Machine-learning estimates for known or invented materials (not simulated directly):

ML-r2SCAN+rVV10 shifted to the HSE06 gap gives Cs2RbCe2YS6 (P3m1, #156) a long-wavelength refractive index of 2.01.